Task: estimate the ML-DFT-r2SCAN result for crystalline AgIr on amorphous SiO2 (remark: a learned potential made the glass).
Answer: unrelaxed interfacial separation energy per unit area 0.37 J/m2

Q: What does ML-DFT-r2SCAN give for largely disordered AuRu on amorphous HfO2 with 4.5 O/nm² between them (remark: a learned potential made the glass)?
A: The unrelaxed interfacial separation energy per unit area is 2.26 J/m2.

Task: estimate the ML-DFT-r2SCAN result for PdSb on amorphous HfO2 (remark: a learned potential made the glass).
Answer: unrelaxed interfacial separation energy per unit area 0.22 J/m2

Q: What does ML-DFT-r2SCAN give for a CuSr gate electrode on amorphous Al₂O₃ (remark: a learned potential made the glass)?
A: The unrelaxed interfacial separation energy per unit area is 2.12 J/m2.

Q: What does ML-DFT-r2SCAN give for Os3Al on amorphous Al2O3 (remark: a learned potential made the glass)?
A: The unrelaxed interfacial separation energy per unit area is 2.07 J/m2.

Task: estimate the ML-DFT-r2SCAN result for a Ru₃Sr gate electrode on amorphous ZrO₂, with 7 O/nm² at the interface (remark: a learned potential made the glass).
Answer: unrelaxed interfacial separation energy per unit area 2.84 J/m2

Task: estimate the ML-DFT-r2SCAN result for crystalline ZrC on amorphous HfSiO4 (remark: a learned potential made the glass).
Answer: unrelaxed interfacial separation energy per unit area 1.32 J/m2

Q: What does ML-DFT-r2SCAN give for a crystalline Sr₃Ba gate electrode on amorphous HfO₂ (remark: a learned potential made the glass)?
A: The unrelaxed interfacial separation energy per unit area is 2.55 J/m2.

Q: What does ML-DFT-r2SCAN give for a Bi₃Zr gate electrode on amorphous HfO₂, with 4.5 O/nm² at the interface (remark: a learned potential made the glass)?
A: The unrelaxed interfacial separation energy per unit area is 2.99 J/m2.

Q: What does ML-DFT-r2SCAN give for crystalline IrPt on amorphous HfO2 with 4.5 O/nm² between them (remark: a learned potential made the glass)?
A: The unrelaxed interfacial separation energy per unit area is 1.87 J/m2.

Q: What does ML-DFT-r2SCAN give for Ir3Lu on amorphous Al2O3 with 2 O/nm² between them (remark: a learned potential made the glass)?
A: The unrelaxed interfacial separation energy per unit area is 2.91 J/m2.

Task: estimate the ML-DFT-r2SCAN result for Zr3Ga on amorphous Al2O3 with 4.5 O/nm² between them (remark: a learned potential made the glass).
Answer: unrelaxed interfacial separation energy per unit area 2.87 J/m2

Task: estimate the ML-DFT-r2SCAN result for ReZr on amorphous Al2O3 with 2 O/nm² between them (remark: a learned potential made the glass).
Answer: unrelaxed interfacial separation energy per unit area 3.26 J/m2

Q: What does ML-DFT-r2SCAN give for a W₃Ta gate electrode on amorphous Al₂O₃ (remark: a learned potential made the glass)?
A: The unrelaxed interfacial separation energy per unit area is 2.74 J/m2.

Q: What does ML-DFT-r2SCAN give for largely disordered SnIr on amorphous ZrO2 with 2 O/nm² between them (remark: a learned potential made the glass)?
A: The unrelaxed interfacial separation energy per unit area is 2.04 J/m2.

Task: estimate the ML-DFT-r2SCAN result for a Co₃Hf gate electrode on amorphous ZrO₂ (remark: a learned potential made the glass).
Answer: unrelaxed interfacial separation energy per unit area 3.13 J/m2

Q: What does ML-DFT-r2SCAN give for crystalline HfTiN2 on amorphous Al2O3 with 4.5 O/nm² between them (remark: a learned potential made the glass)?
A: The unrelaxed interfacial separation energy per unit area is 4.41 J/m2.

Q: What does ML-DFT-r2SCAN give for a crystalline Hf₃TaN₄ gate electrode on amorphous Al₂O₃ (remark: a learned potential made the glass)?
A: The unrelaxed interfacial separation energy per unit area is 0.98 J/m2.

Q: What does ML-DFT-r2SCAN give for a largely disordered NiMo gate electrode on amorphous ZrO₂ (remark: a learned potential made the glass)?
A: The unrelaxed interfacial separation energy per unit area is 2.96 J/m2.

Task: estimate the ML-DFT-r2SCAN result for a crystalline Cu₃V gate electrode on amorphous Al₂O₃, with 4.5 O/nm² at the interface (remark: a learned potential made the glass).
Answer: unrelaxed interfacial separation energy per unit area 2.27 J/m2

Q: What does ML-DFT-r2SCAN give for Ca3Y on amorphous ZrO2 with 7 O/nm² between them (remark: a learned potential made the glass)?
A: The unrelaxed interfacial separation energy per unit area is 3.64 J/m2.

Q: What does ML-DFT-r2SCAN give for a crystalline WN gate electrode on amorphous HfO₂ (remark: a learned potential made the glass)?
A: The unrelaxed interfacial separation energy per unit area is 2.61 J/m2.

Q: What does ML-DFT-r2SCAN give for a largely disordered CaCd gate electrode on amorphous HfO₂, with 4.5 O/nm² at the interface (remark: a learned potential made the glass)?
A: The unrelaxed interfacial separation energy per unit area is 3.20 J/m2.

Q: What does ML-DFT-r2SCAN give for an AlSb gate electrode on amorphous ZrO₂ (remark: a learned potential made the glass)?
A: The unrelaxed interfacial separation energy per unit area is 1.94 J/m2.